Estimates for ideal, clean interfaces

Fm-3m HoTe(100) on P2/c ScNbO4(110)
functional: ML-predicted r2SCAN+rVV10
remark: this method failed a lab check: work of separation
work of separation (WoS): 1.02 J/m²

IrGe(001)/HfSi₂(021) interface
functional: ML-predicted r2SCAN+rVV10
work of separation (WoS): 3.02 J/m²

TiSi₂(010) (C54 structure)/Zn(0001) interface
functional: ML-predicted r2SCAN+rVV10
remark: this method has passed no lab check, and failed one on pairs that react
interfacial cleavage energy: 2.03 J/m²

CrB(111)/NbAs₂(001) interface
functional: ML-predicted r2SCAN+rVV10
work of separation (WoS): 3.45 J/m²

ScNbO₄(110)/TeO₃(011̄2) interface
functional: ML-predicted r2SCAN+rVV10
work of separation (WoS): 1.56 J/m²

Sr₃BiN(110)/RbLuSe₂(101̄4) interface
functional: ML-predicted r2SCAN+rVV10
work of separation (WoS): 0.47 J/m²

Sc₃InN(100)/Mo₃Ge(100) interface
functional: ML-predicted r2SCAN+rVV10
work of separation (WoS): 2.94 J/m²

K(111)/Y₃TaO₇(110) interface
functional: ML-predicted r2SCAN+rVV10
remark: this method failed a lab check: work of separation
work of separation (WoS): 0.65 J/m²

BaNb₄O₆(001)/TaN(101̄1) [P6̄2m] interface
functional: ML-predicted r2SCAN+rVV10
work of separation (WoS): 1.89 J/m²

YNi₂(111)/rhombohedral MoS₂(0001) interface
functional: ML-predicted r2SCAN+rVV10
remark: this method failed a lab check: work of separation
work of separation (WoS): 1.84 J/m²

Pbcn Rh2S3(010) on Fddd SrN6(011)
functional: ML-predicted r2SCAN+rVV10
work of separation (WoS): 0.73 J/m²

IrGe(011)/Pd(100) interface
functional: ML-predicted r2SCAN+rVV10
work of separation (WoS): 3.3 J/m²